Properties predicted by machine learning for real and hypothetical materials (not simulated directly):

With ML-r²SCAN with hybrid band edges, we obtain for 4H-SiC covered by a-Al0.6P0.4S1.16N0.5 (remark: a learned potential made the glass; this method failed a lab check) an electron barrier of 1.43 eV.

With ML-r²SCAN+rVV10 with HSE06 band edges, we obtain for Sc replacing Ca (ScCa) in BaCa5Te6 [C2/m] (at the chemical potential limit most favorable to the defect) (remark: further charges may be stable) a formation energy with Fermi level in mid gap of -0.25 eV.

With ML-r²SCAN+rVV10, we obtain for La3AlTe6 [Cmc21] a shear modulus of 17.3 GPa.

Calculations on a Na interstitial (Na_i) in cadmium aluminum oxide [Fd-3m] with an ML model of the study of a defect (r²SCAN, against HSE06's band edges) (remark: further charges may be stable) yield a defect's formation energy in mid-gap, under the growth that favours it of 2.58 eV.

Calculations on a neutral Ni vacancy in NiAsO4 [I41md] (Ni-rich) with ML-r2SCAN yield a formation energy of 5.64 eV.

With ML-r2SCAN, we obtain for (Ga,Ho)Ox-inserted amorphous SiO2/HfO2 (inserted cations: 75% Ga, 25% Ho) (remark: a learned potential made the glass; this method failed a lab check; the HfO2 is largely crystalline) a threshold shift of -0.020 V.

Calculations on antisite Al on the Sc sublattice (AlSc) in scandium orthoaluminate [Cmcm] with ML-r²SCAN with HSE06 band edges (remark: further charges may be stable) yield a transition level above valence band (0/-1) of 5.34 eV.

Calculations on the interface between ScGa2 and GaAs(110) with ML-r²SCAN with HSE06 band edges (remark: this method failed a lab check) yield an electron barrier of 0.46 eV.